Properties predicted by machine learning

ML-r2SCAN gives the (113̄) face of CaNiO₆SrTe in Pc, No. 7 a surface energy of 1.31 J/m².
ML-r2SCAN+rVV10 gives ClH₃Sr₂ in C2/m, No. 12 an effective hole mass of 0.96 m_e.
ML-r2SCAN gives the Ga–Fe antisite pair in Fe₇GaO₁₂ in C2/c, No. 15 (charge: 0) an energy cost of swapping two nearby atoms of 0.13 eV.
ML-r2SCAN+rVV10 gives As₄Au₂Sr in Fddd, No. 70 a shear modulus G of 12.9 GPa.